Surrogate-model predictions

Task: estimate the ML-estimated DFT-HSE06 result for Ta on Hf's site next to Ti on Hf's site in monoclinic HfO2 (P21/c).
Answer: pairing energy (Ta_Hf (q = -1) + Ti_Hf (q = -2) → (Ta_Hf–Ti_Hf) (q = -3), energy cost of separating the pair) -0.31 eV

Task: estimate the estimated DFT-HSE06 result for the (Br_C–Pt_C) defect complex in 4H-SiC (P63mc).
Answer: pairing energy (Br_C (q = +3) + Pt_C (q = +1) → (Br_C–Pt_C) (q = +4), energy cost of separating the pair) -0.81 eV

Task: estimate the ML-estimated DFT-HSE06 result for the (Li_Al–Co_i) defect complex in α-Al2O3 (R-3c).
Answer: pairing energy (Fermi energy at the conduction band edge, energy cost of separating the pair) -0.23 eV